francium rubidium ruthenium oxide Fr3Rb2Ru7O14 (Pm, monoclinic) by ML-r²SCAN → Fermi-level density of states g(EF) in the presence of SOC 0.25 per eV per atom
intermetallic Hf16TaNb7Ni16 (P4/mbm, tetragonal) by ML-r²SCAN → Fermi-level density of states g(EF) in the presence of SOC 0.8 per eV per atom